{"formula": "Pnnm ruthenium diantimonide (101) with a Pm-3m TmTl(111) overlayer", "xc": "ML-r2SCAN+rVV10", "remark": "this method failed a lab check", "work of separation [J/m²]": 2.46}
{"formula": "1L-BiOBr contacted by niobium diselenide", "xc": "ML-r2SCAN+rVV10 with HSE06 band edges", "remark": "this method failed a lab check", "electron barrier [eV]": 0.87}
{"formula": "hexagonal GaN (gallium(III) nitride)", "sg": "P6_3mc", "case": "Si dopant on a Ga site", "xc": "ML-HSE", "remark": "further charges may be stable", "transition level above valence band (+1/0) [eV]": 3.19}
{"formula": "P-3m1 Mg3Nb6O11(0001) with a F-43m gallium antimonide (111)A overlayer", "xc": "ML-r2SCAN+rVV10", "remark": "this method failed a lab check", "work of separation [J/m²]": 1.21}
{"formula": "AlNbO4", "sg": "I-4m2", "xc": "ML-r²SCAN", "bulk modulus [GPa]": 200}
{"formula": "monoclinic Ca3La2Mn3InN12", "sg": "P2_1/m", "xc": "ML-r²SCAN", "mean electron mass [m_e]": 2.02}
{"formula": "Co50P33Si5Zr12 amorphous alloy", "xc": "ML-r²SCAN", "remark": "a learned potential made the glass", "density [g/cm³]": 6.90}
{"formula": "SrPa6O16", "sg": "Amm2", "xc": "ML-r2SCANh", "electronic permittivity": 4.76}